rhombohedral CaCe3Sc8 [R3m] by ML-r²SCAN => resistivity times mean free path along best axis 27.9 ×10⁻¹⁶ Ω m²